According to ML-r2SCAN, Sc2V3Cu2Pd9Pt (P4/mmm) has a formation energy from the elements of -0.5 eV atom⁻¹.